Task: estimate the ML model of a dielectric-dependent hybrid + SOC result for AgNbO3/LaGaO3, strained to AgSbO3 (001) (remark: this method failed a lab check).
Answer: electron barrier from the first layer into the second 2.6 eV

Q: What does an ML model of a dielectric-dependent hybrid + SOC give for KNb0.5Sb0.5O3/BiGa0.5Lu0.5O3, strained to NdScO3 (001) (remark: this method failed a lab check)?
A: The electron barrier from the first layer into the second is 0.3 eV.

Task: estimate the ML model of a dielectric-dependent hybrid + SOC result for SrZrO3/BiLuO3, strained to SrTiO3 (001) (remark: this method failed a lab check).
Answer: electron barrier from the first layer into the second -0.8 eV

Task: estimate the ML model of a dielectric-dependent hybrid + SOC result for β-Ga2O3/β-Al0.25Ga1.75O3 on β-Al1.25In0.5Ga0.25O3(001) (remark: this method failed a lab check).
Answer: electron barrier from the first layer into the second 0.2 eV

Q: What does an ML model of a dielectric-dependent hybrid + SOC give for YScO3/PbHfO3, strained to SrHf0.5Ti0.5O3 (001) (remark: this method failed a lab check)?
A: The electron barrier from the first layer into the second is -2.5 eV.

Q: What does an ML model of a dielectric-dependent hybrid + SOC give for β-Al1.5Ga0.5O3/β-Ga2O3, strained to β-AlIn0.5Ga0.5O3 (010) (remark: this method failed a lab check)?
A: The electron barrier from the first layer into the second is -1.4 eV.

Q: What does an ML model of a dielectric-dependent hybrid + SOC give for β-Al1.25Ga0.75O3/β-Al1.5Ga0.5O3, strained to β-Al0.5Ga1.5O3 (010) (remark: this method failed a lab check)?
A: The electron barrier from the first layer into the second is 0.2 eV.

Q: What does an ML model of a dielectric-dependent hybrid + SOC give for β-Ga2O3/β-Al0.25In0.5Ga1.25O3, strained to β-Al0.5In0.25Ga1.25O3 (−201) (remark: this method failed a lab check)?
A: The electron barrier from the first layer into the second is 0.0 eV.

Q: What does an ML model of a dielectric-dependent hybrid + SOC give for β-Al0.75In0.25GaO3/β-Al0.75In0.5Ga0.75O3, strained to β-Al0.75In0.25GaO3 (010) (remark: this method failed a lab check)?
A: The electron barrier from the first layer into the second is -0.6 eV.

Q: What does an ML model of a dielectric-dependent hybrid + SOC give for β-Al0.75In0.5Ga0.75O3/β-Al1.5In0.5O3, strained to β-Al0.25Ga1.75O3 (010) (remark: this method failed a lab check)?
A: The electron barrier from the first layer into the second is 0.9 eV.

Q: What does an ML model of a dielectric-dependent hybrid + SOC give for β-Al0.5In0.25Ga1.25O3/β-Al0.5Ga1.5O3, strained to β-Al0.25In0.25Ga1.5O3 (010) (remark: this method failed a lab check)?
A: The electron barrier from the first layer into the second is 0.2 eV.

Task: estimate the ML model of a dielectric-dependent hybrid + SOC result for AgTaO3/K0.5Na0.5TaO3, strained to GdScO3 (001) (remark: this method failed a lab check).
Answer: electron barrier from the first layer into the second 0.0 eV

Q: What does an ML model of a dielectric-dependent hybrid + SOC give for β-AlIn0.25Ga0.75O3/β-Al1.5In0.25Ga0.25O3, strained to β-AlIn0.25Ga0.75O3 (010) (remark: this method failed a lab check)?
A: The electron barrier from the first layer into the second is 0.4 eV.

Q: What does an ML model of a dielectric-dependent hybrid + SOC give for Sr0.5Pb0.5SnO3/KTa0.25Nb0.75O3, strained to SrZrO3 (001) (remark: this method failed a lab check)?
A: The electron barrier from the first layer into the second is -0.5 eV.

Q: What does an ML model of a dielectric-dependent hybrid + SOC give for SrZr0.75Hf0.25O3/Ba0.5Ca0.5Zr0.25Hf0.75O3, strained to SrSnO3 (001) (remark: this method failed a lab check)?
A: The electron barrier from the first layer into the second is -0.1 eV.

Task: estimate the ML model of a dielectric-dependent hybrid + SOC result for KNbO3/CaZr0.5Ti0.5O3, strained to YSc0.25In0.75O3 (001) (remark: this method failed a lab check).
Answer: electron barrier from the first layer into the second 1.5 eV